Estimates for ideal, clean interfaces

* R-3m Ti8C5(01-12) on P6222 NbGe2(0001): ML-predicted r2SCAN+rVV10 work of separation 3.09 J/m²
* Ni3Si(111) [Pm-3m] grown on FeAl3Si2(001) [Pbcn]: ML-predicted r2SCAN+rVV10 work of separation 3.48 J/m²
* Ag(001) on NiSi2(111) (fluorite structure): ML-predicted r2SCAN+rVV10 (remark: this method has passed no lab check, and failed one on pairs that react) work of separation 2.08 J/m²
* R-3c LaCuO3(01-12) on P-3m1 Co2AlSi2(01-11): ML-predicted r2SCAN+rVV10 work of separation 4.33 J/m²
* PdAs2(100) [Pa-3] grown on ZnSnAs2(100) [I-42d]: ML-predicted r2SCAN+rVV10 (remark: this method failed a lab check: work of separation) work of separation 1.21 J/m²
* Mo5Ge3(101) [I4/mcm] grown on TiAl3(101) [I4/mmm]: ML-predicted r2SCAN+rVV10 work of separation 4 J/m²
* Gd3BiO3(100) [C2/m] grown on Si3Ge(110) [P-4m2] [diamond structure (100)]: ML-predicted r2SCAN+rVV10 work of separation 1.4 J/m²
* Cu3PSe4(010) [Pmn2_1] grown on YCuS2(100) [Pnma]: ML-predicted r2SCAN+rVV10 work of separation 0.72 J/m²
* Ta2Ni(110) [I4/mcm] grown on TeO3(0001) [R-3c]: ML-predicted r2SCAN+rVV10 (remark: this method failed a lab check: work of separation) work of separation 8.61 J/m²
* PrOBr(001) [P4/nmm] grown on MgSb2O6(001) [P4_2/mnm]: ML-predicted r2SCAN+rVV10 work of separation 0.59 J/m²
* NbRh3(100) [Pm-3m] grown on RbF(100) [Fm-3m]: ML-predicted r2SCAN+rVV10 (remark: this method failed a lab check: work of separation) work of separation 0.95 J/m²
* InF3(0001) [R-3c] grown on CdCl2(0001) [R-3m]: ML-predicted r2SCAN+rVV10 work of separation 0.15 J/m²
* Pnma Ru4Si3(001) on Fm-3m ZrB12(100): ML-predicted r2SCAN+rVV10 work of separation 3.65 J/m²
* Fe3O4(100) [Fd-3m] grown on ZnSnAs2(100) [I-42d]: ML-predicted r2SCAN+rVV10 (remark: this method failed a lab check: work of separation) work of separation 1.09 J/m²
* Pd3S(111) [Cmcm] grown on BaSiO3(001) [P2_12_12_1]: ML-predicted r2SCAN+rVV10 (remark: this method failed a lab check: work of separation) work of separation 0.89 J/m²
* Ce(111) on Sr2TiO4(001) (K2NiF4 structure): ML-predicted r2SCAN+rVV10 (remark: this method failed a lab check: a work of adhesion's change between two substrates) work of separation 1.69 J/m²